## AsCs2Li (Cmcm, #63)
ML-r2SCAN+rVV10 results
mean linear thermal expansion at 300 K: 29.7 ppm/K

## BaMgO6Pt2(20-21) (P-31m, #162), from the bulk band edges
ML-HSE06 hybrid DFT results
ionization energy: 6.31 eV

## C16H13ClO2 (P1, #1)
ML-r2SCAN+rVV10 results
electron effective mass: 7.2 electron masses

## β-AlIn0.5Ga0.5O3/β-AlGaO3 heterojunction, (001) orientation, at the in-plane lattice constant of β-Al0.75Ga1.25O3
an ML model of a dielectric-dependent hybrid + spin-orbit coupling results
remark: this method failed a lab check
electron barrier from the first layer into the second: 0.90 eV

## Fm-3m Mg2Si(110) on P-3m1 Pr2O3(0001)
ML-r2SCAN+rVV10 with HSE06 band edges results
remark: 4f levels left out
valence offset (film less substrate): 3.54 eV

## ZrO2 covered by Mo3Be
ML-r2SCAN meta-GGA results
remark: a learned potential made the glass
unrelaxed work of separation: 2.97 J/m²

## Cr5Fe10NbSi8Ta4W2 (Fm-3m, #225)
ML-r2SCAN meta-GGA results
bulk modulus: 245 GPa

## O8Pa3U(10-14) (R-3m, #166)
ML-r2SCAN meta-GGA results
adsorption energy of H by r2SCAN: -0.36 eV

## monolayer PtSe2 on IrO2(110)
ML-r2SCAN+rVV10 with HSE06 band edges results
remark: this method failed a lab check
electron barrier: 1.06 eV

## ZnCdSe (Zn content 56.25%)/InAlAs (In content 56.25%) heterojunction, (001) orientation, at the in-plane lattice constant of GaAs
ML-HSE06 + spin-orbit coupling results
remark: this method failed a lab check
hole barrier from the first layer into the second: -0.73 eV

## Zn3Al3N5 (P-1), (100) surface
ML-r2SCAN meta-GGA results
ionization energy: 4.93 eV

## bcc W(110)/InP(110) contact
ML-r2SCAN+rVV10 with HSE06 band edges results
remark: this method failed a lab check
electron barrier: 0.08 eV

## Au3NaSn4 (P4/mmm, #123)
ML-DFT (PBEsol) results
phonon-limited resistivity at 300 K: 22.0 μΩ cm

## Ta2Pd3Se8 (Pbam), Pd vacancy
ML-r2SCAN with HSE06 band edges results
remark: further charges may be stable
transition level above valence band (0/-1): 0.71 eV

## molybdenum (Im-3m, #229), single titanium impurity atom
ML-r2SCAN meta-GGA results
heat of solution from its element: -0.98 eV

## Al2Au4Cu3Sc9Zn7 (I-4m2, #119)
ML-r2SCAN meta-GGA results
estimated band gap: 0.00 eV

## TiSn9S20 (C2/m), Sn and Ti on each other's sites, charge: 0
ML-r2SCAN meta-GGA results
energy to exchange two nearby atoms: -0.03 eV

## AgAl2Sr(110) (Cmcm, #63)
ML-r2SCAN meta-GGA results
work function: 2.63 eV

## Ca6La4N12NpPu (P21/c, #14)
ML-r2SCAN meta-GGA results
shear modulus: 59 GPa

## Al2O3-HfO2-Y2O3-TiO2 glass (molar ratio 28.5:38:17.5:16.1)
ML-r2SCAN meta-GGA results
remark: a learned potential made the glass
static dielectric constant: 15.9

## Ga2Al2O5 (Imma), (011) surface
ML-r2SCAN+rVV10 results
surface energy: 1.13 J/m²

## Ti4IrMg (C2/m)
ML-r2SCAN meta-GGA results
estimated band gap: 0.00 eV

## C24H22Na2O12P4 (P-1, #2), neutral O-site vacancy (V_O), O-rich chemical potentials
ML-r2SCAN meta-GGA results
formation energy: 3.38 eV

## BaInTe2 (P4/mmm)
ML-r2SCAN meta-GGA results
formation energy: -1.14 eV per atom

## Co2MnNbSi2Ti2 (F-43m, #216), temperature: 300
ML-r2SCAN meta-GGA results
mean lattice thermal conductivity with one isotope of each element at 300 K by the Boltzmann equation in r2SCAN: 27.2 W/(m K)

## MnS2Sc (P3m1, #156), F on the S site (F_S)
ML-HSE06 hybrid DFT results
remark: further charges may be stable
transition level above valence band (+1/0): 1.53 eV

## Na3TaTe4 (P213, #198)
ML-r2SCAN meta-GGA results
electronic permittivity by r2SCAN: 5.64

## Br6HgMgRb2(210) (Fm-3m, #225)
ML-r2SCAN meta-GGA results
surface energy: 0.16 J/m²

## TiNi3/N-terminated diamond(111)
ML-r2SCAN meta-GGA results
interface energy: 4.70 J/m²

## Y5Cu2Ag (R-3m)
ML-r2SCAN meta-GGA results
formation energy: -0.12 eV per atom

## Pd5SnTe(101) (P4/mmm, #123)
ML-r2SCAN meta-GGA results
surface energy: 0.94 J/m²

## Na2CeCu2S4 (C2/m)
ML-r2SCAN meta-GGA results
mean lattice thermal conductivity with one isotope of each element at 300 K by the Boltzmann equation in r2SCAN: 1.91 W/(m K)